Properties predicted by machine learning for materials that may not exist (not calculations)

Compound	Symmetry	System	Theory	Remark	Result
Sr5HfTa6N2O27	Cm	(001) surface	ML-r²SCAN+U	-	ionization energy 6.83 eV
CaAg2O4	I41/a, No. 88	migration of the Ca vacancy, ion charge: 2, path: the easiest	ML-HSE06 on a learned potential's paths	-	migration barrier 1.76 eV
a-In0.29Sb0.42Te0.29	-	-	ML-r²SCAN+rVV10	a learned potential made the glass	density 6.13 g/cm³
Bi2As4O9	P-1, No. 2	missing O atom (v(O)), growth conditions giving the lowest defect formation energy	ML-r²SCAN with HSE06 band edges	further charges may be stable	formation energy with Fermi level in mid gap 1.26 eV